{"compound": "Ba₂NbN₃", "space_group": "C2/c, monoclinic", "system": "(100) surface plane", "method": "ML-r2SCAN", "predicted surface gap [eV]": 1.80}
{"compound": "Ag₃Mn₄S₈", "space_group": "Cm, monoclinic", "method": "ML-r2SCAN", "volume magnetization μ0M [T]": 0.563}